Rough figures, taken from calculations and perturbed at random.

The approximate r2SCAN with HSE06 band edges functional places the hole Schottky barrier for the InP (001)/NiGa interface (remark: this method failed a lab check: a barrier's change between two contacts on one III–V crystal; this method failed a lab check: a barrier's change between two nitrides or other such compounds on Si or Ge) at 0.5 eV.
System: an O-on-N substitution neighboring a Si-on-B substitution in h-BN (No. 194); functional: approximate HSE; metastable charge-state transition level (0/−1) under the CBM: 0.70 eV.
As for a Mg-on-B substitution neighboring interstitial H in BN (No. 216), the charge-state transition level (+1/0) referenced to the VBM with approximate HSE comes out at -0.06 eV.
In approximate r2SCAN with HSE06 band edges, the hole Schottky barrier associated with the Ga₂AsSb (001)/CaGe interface (remark: this method failed its lab check) is about 0.11 eV.
The charge-state transition level (−1/−4) referenced to the VBM that approximate PBE0 assigns to a Si monovacancy in zircon-type ZrSiO₄ (remark: the host may rearrange around v_Si(-1); v_Si can rearrange into a lower defect) is 2.88 eV.
According to approximate r2SCAN+rVV10, the work of separation (WoS) for R3̄m PdCoO₂ (0001) with a Pmmn Cu₃Sn (100) overlayer equals about 4.65 J m-2.
For Ga on Mg's site next to Li on Mg's site in MgO (Fm-3m), the metastable charge-state transition level (0/−1) referenced to the VBM expected from approximate HSE is 6.04 eV.
This section concerns a Zn-on-Ga substitution neighboring interstitial Li in cubic GaAs, whose E_bind (Zn_Ga⁻¹ + Liᵢ⁺¹ → (Zn_Ga-Liᵢ)⁰, positive means attraction) in approximate r²SCAN is about 0.4 eV.
[approximate HSE] The E_bind (p-type limit, E_F = E_v, positive means attraction) for As on C's site next to P on C's site in C (Fd-3m) is about -2.89 eV.
The short answer is that the approximate r²SCAN metastable charge-state transition level (0/−1) referenced to the VBM for a Ca-on-Al substitution neighboring interstitial H in α-Al₂O₃ (No. 167) is about 5.57 eV.
With exchange and correlation described by approximate r²SCAN, the free energy of solute segregation to grain boundaries for Si in Ag at 550 K is -0.46 eV.
Using approximate r²SCAN, we find that the energy of the lowest-lying structure found with net charge -2 and pair distance 3.33 Å, referenced to the closest pair for a Be-on-B substitution neighboring a C-on-N substitution in hexagonal BN is -1.4 eV.
